# Estimates from a network trained on simulations for real and hypothetical materials (not simulated directly)

Compound	Symmetry	Functional	Result
1L ZrSe₂ supported on Os (0001)	-	ML-r2SCAN+rVV10	unrelaxed interfacial cleavage energy 1.5 J m⁻²
KCuTeS3	Immm	ML-r2SCAN and r2SCAN+rVV10	static k value 17